Estimates, from a fitted model

ML-estimated elastic constant C44 [GPa]
rhombohedral Ti3O2 [No. 166]: 101
Ti0.6Mn2.4N: 99
Eu5Ga3: 22.1
Cu2SiO4: 49.3
NbV0.95Ca0.05: 32.9
K2PrCuF7: 20.0
Er0.92Lu0.08Si1.67: 63
Ba0.95Sr0.05O: 35.0
FeCrCo: 117
Co4Cu: 87
OsGaCu2: 107
FeIO4: 29.2
CoI3 [P63/m]: 6.7
KV(HO2)2: 12.4
Nb0.81Mo0.19: 30.1
CoC: 122